Estimates, from a fitted model

Summary
Zr0.336Ta0.784Co0.98Cd0.9 (F-43m)
ML-estimated thermal conductivity: 26.6 W m⁻¹ K⁻¹
ScCdF5 possesses an ML-estimated thermal conductivity of 2.6 W/mK.